ML-DFT-r2SCAN predicts that orthorhombic Y₂AuGaGe₂ (space group Pmm2) has a volume-normalised absorption cross-section of a small spherical particle in water over 700–1350 nm of 5.7 μm²/μm³. ML-DFT-r2SCAN predicts that orthorhombic Ta₆Au₅In (space group Immm) has a volume-normalised absorption cross-section of a small spherical particle in water over 700–1350 nm of 5.3 μm²/μm³. ML-DFT-r2SCAN predicts that orthorhombic BaAgMg₂ (space group Pmmn) has a volume-normalised absorption cross-section of a small spherical particle in water over 700–1350 nm of 5.4 μm²/μm³. ML-DFT-r2SCAN predicts that orthorhombic Mg₂Pd₅Sn (space group Pbam) has a volume-normalised absorption cross-section of a small spherical particle in water over 700–1350 nm of 3.3 μm²/μm³. ML-DFT-r2SCAN gives LaMgCu3 (space group Cmcm) a volume-normalised absorption cross-section of a small spherical particle in water over 700–1350 nm of 3.5 μm²/μm³. ML-DFT-r2SCAN predicts that rhombohedral In₁₄CuSi₂Sn (space group R-3c) has a volume-normalised absorption cross-section of a small spherical particle in water over 700–1350 nm of 1.5 μm²/μm³. ML-DFT-r2SCAN predicts that Pd2AgGa8 (space group P4/m) has a volume-normalised absorption cross-section of a small spherical particle in water over 700–1350 nm of 2.5 μm²/μm³. ML-r2SCAN+rVV10 predicts that orthorhombic Ac₃SnZn₂ (space group Immm) has a volume-normalised absorption cross-section of a small spherical particle in water over 700–1350 nm of 5.4 μm²/μm³. ML-DFT-r2SCAN predicts that Ba3Pt7Ag2 (space group R-3m) has a volume-normalised absorption cross-section of a small spherical particle in water over 700–1350 nm of 3.7 μm²/μm³. ML-r2SCAN+rVV10 gives tetragonal Ba₂CaFe₂Bi₃Ru₂ (space group P4mm) a volume-normalised absorption cross-section of a small spherical particle in water over 700–1350 nm of 5.0 μm²/μm³. ML-DFT-r2SCAN predicts that Ca2Pd4MgSb3 (space group P-4m2) has a volume-normalised absorption cross-section of a small spherical particle in water over 700–1350 nm of 7.8 μm²/μm³. ML-DFT-r2SCAN predicts that LaCu4Zn (space group F-43m) has a volume-normalised absorption cross-section of a small spherical particle in water over 700–1350 nm of 4.3 μm²/μm³. ML-DFT-r2SCAN gives CaLiAu3 (space group I-4m2) a volume-normalised absorption cross-section of a small spherical particle in water over 700–1350 nm of 7.2 μm²/μm³. ML-r2SCAN+rVV10 predicts that monoclinic La₄Bi₂PTe (space group P2/m) has a volume-normalised absorption cross-section of a small spherical particle in water over 700–1350 nm of 4.5 μm²/μm³. ML-DFT-r2SCAN gives Ca4La2Sc3In8 (space group P6422) a volume-normalised absorption cross-section of a small spherical particle in water over 700–1350 nm of 5.1 μm²/μm³. ML-DFT-r2SCAN predicts that LaIrZnAl (space group R3m) has a volume-normalised absorption cross-section of a small spherical particle in water over 700–1350 nm of 5.1 μm²/μm³. ML-DFT-r2SCAN predicts that tetragonal HfCoNi₂ (space group P4/mmm) has a volume-normalised absorption cross-section of a small spherical particle in water over 700–1350 nm of 2.4 μm²/μm³. ML-DFT-r2SCAN predicts that hexagonal HfGa₂Cu₄Sn₃PdRu₂ (space group P-6m2) has a volume-normalised absorption cross-section of a small spherical particle in water over 700–1350 nm of 5.2 μm²/μm³. ML-DFT-r2SCAN gives orthorhombic La₂MnZn₅CuNi₂ (space group Amm2) a volume-normalised absorption cross-section of a small spherical particle in water over 700–1350 nm of 4.7 μm²/μm³. ML-DFT-r2SCAN gives monoclinic Zr₂MnNb₅Pd₃Ru (space group C2) a volume-normalised absorption cross-section of a small spherical particle in water over 700–1350 nm of 3.6 μm²/μm³. ML-DFT-r2SCAN predicts that monoclinic Au₈Pd₂Bi (space group C2/m) has a volume-normalised absorption cross-section of a small spherical particle in water over 700–1350 nm of 4.0 μm²/μm³. ML-DFT-r2SCAN gives orthorhombic LuOsW₂ (space group Pnma) a volume-normalised absorption cross-section of a small spherical particle in water over 700–1350 nm of 3.9 μm²/μm³. ML-r2SCAN+rVV10 gives orthorhombic La₂CuSe (space group Cmcm) a volume-normalised absorption cross-section of a small spherical particle in water over 700–1350 nm of 8.5 μm²/μm³. ML-DFT-r2SCAN gives Mn2In2Ag2Pd9Pt9 (space group P4/mmm) a volume-normalised absorption cross-section of a small spherical particle in water over 700–1350 nm of 3.9 μm²/μm³.